formula, symmetry, case, method, remark, result
"monoclinic NbSe3(001) on rhombohedral KHoS2(10-14), fit 2", -, -, ML-r2SCAN+rVV10 with HSE06 band edges, this method failed a lab check; 4f levels left out, electron barrier 2.22 eV
Hf0.61Pb0.39O1.61 glass, -, -, ML-r2SCAN with HSE06's shift, a learned potential made the glass; this method failed a lab check, estimated Tauc gap 3.43 eV
Ba3Cu6Pd9Se16, Pm-3n, -, ML-DFT-r2SCAN, -, shear modulus 24.9 GPa
GaN(000-1) with a RhSn2 overlayer, -, -, ML-r2SCAN with HSE06 band edges, this method failed a lab check, electron barrier 1.77 eV
TcFe2 (10-10) surface, No. 194, -, ML-DFT-r2SCAN, -, surface energy 2.61 J/m2
YNbCu2Sn2, No. 131, -, ML-DFT-r2SCAN, -, plasma frequency 2.60 eV
GeS (130) surface, No. 36, from the bulk band edges, ML-DFT-HSE06, -, ionization energy 5.35 eV
LaYSc2O6, No. 29, "v_{Sc} defect, Δμ at the growth limit of lowest defect ΔHf", ML-r2SCAN with HSE06 band edges, further charges may be stable, formation energy with Fermi level in mid gap 0.13 eV
CuZn(110) bonded to Sr-ended orthorhombic perovskite-type SrHfO3(010), -, -, ML-r2SCAN+rVV10 with HSE06 band edges, -, electron barrier 2.71 eV
FrAgCu2Se2, No. 12, -, ML-r2SCAN+rVV10, -, estimated band gap 1.77 eV
CaY5N6, No. 12, -, ML-DFT-r2SCAN, -, shear modulus 104 GPa
Pb2WMoO8, I-4, -, ML-r2SCAN+rVV10, -, energy of formation -2.05 eV/atom
Sr2Ag2Au4Al, I4/mmm, -, ML-DFT-r2SCAN, -, estimated band gap 0.00 eV
Ti6Ge2N9, P-3m1, (01-12) surface, ML-DFT-r2SCAN, -, adsorption energy of NH3 by r2SCAN -1.15 eV
Sr4HfO6, No. 167, -, ML-PBEsol+U, without LO-TO splitting, top optical phonon 618 cm-1
bilayer InGeSe3, -, -, ML-r2SCAN+rVV10, this method failed a lab check, work of separation 0.256 J/m²
TcFe5Al4 (115) surface, No. 123, -, ML-DFT-r2SCAN, -, surface energy 1.99 J/m2
HfZrMn2C3, P-3m1, "neutral C vacancy, C-rich", ML-DFT-r2SCAN, -, defect formation energy 1.15 eV
amorphous Al44Sr29Se15Sc12 oxide, -, -, ML-DFT-r2SCAN, a learned potential made the glass, formation energy -3.05 eV/atom
Sc3ZrAs4, P4/mmm, (212) surface, ML-r2SCAN+rVV10, -, work function 3.91 eV
Ca7Hf14Zr2Sc13N29 (11-23) surface, No. 160, -, ML-DFT-PBEsol, -, surface energy 1.70 J/m2
"amorphous HfO2 with a BiTa overlayer, interfacial oxygen 4.5 nm⁻²", -, -, ML-DFT-r2SCAN, a learned potential made the glass, unrelaxed work of separation 1.93 J/m²
Mg3P2O8 (010) surface, No. 64, -, ML-r2SCAN+U, -, surface energy 1.11 J/m2
La2IrO6, P62, -, ML-DFT-r2SCAN, -, static permittivity 21.4
TbTm3Tl4F16, P21, -, ML-DFT-r2SCAN, -, energy of formation -3.60 eV/atom
GaAsP (P fraction 0.3125)/ZnS heterojunction grown on GaAs0.125P0.875(001), -, -, ML-HSE06 + SOC, this method failed a lab check, hole barrier from the first layer into the second 1.53 eV
K0.5Na0.5NbO3/BiScO3 heterojunction grown on KTaO3(001), -, -, an ML model of a dielectric-dependent hybrid + SOC, this method failed a lab check, hole barrier from the first layer into the second -0.67 eV
Rb4Ir2OI10, I4/mmm, -, ML-r2SCAN+rVV10, -, hole mass 1.19 m_e
Cr, No. 229, dilute solid solution of aluminum, ML-DFT-r2SCAN, -, heat of solution from its element -0.40 eV
K6Na2PmTaIn4Br20, P-1, -, ML-DFT-r2SCAN, -, electronic permittivity by r2SCAN 3.67
SrZnO2, No. 15, -, ML-r2SCAN+rVV10, -, shear modulus 40.6 GPa
ZnAl2O4 (100) surface, No. 227, -, an ML model of the study of adsorption in HSE06 (starting from r2SCAN's structures), -, adsorption energy of O by HSE06 3.12 eV